compound  space group  functional  result
Be1 O3 Sr2  C2/c  ML-hybrid DFT (HSE06)  electronic permittivity 3.23
PbTa2V2O11  R-3m  ML-hybrid DFT (HSE06)  electronic permittivity 4.24
Cs4 Fe2 S5  P-1  ML-hybrid DFT (HSE06)  electronic permittivity 4.03
Rb1 S2 Zn3  P-3m1  ML-r2SCAN and r2SCAN+rVV10  electronic permittivity 5.63
Mg1 S8 Sb4  P-1  ML-DFT (r2SCAN)  electronic permittivity by r2SCAN 9.2
Ca4 Cl6 S1  P6_3mc  ML-r2SCAN and r2SCAN+rVV10  electronic permittivity 3.24
Ag2Te (silver telluride)  I4/m  ML-DFT (r2SCAN)  electronic permittivity by r2SCAN 10.2
YScIn2C2O2  P43  ML-DFT (r2SCAN)  electronic permittivity 8.8
MoP2O7  Pa-3  ML-hybrid DFT (HSE06)  electronic permittivity 3.10
ordered CsVBr2.4Cl3.6  P2_13  ML-DFT (r2SCAN)  electronic permittivity by r2SCAN 4.00
Ag3 Li5 O12 Sn4  C2/m  ML-hybrid DFT (HSE06)  electronic permittivity 3.80
Ce2 Ge1 O6 Ti1  Fm-3m  ML-hybrid DFT (HSE06)  electronic permittivity 5.90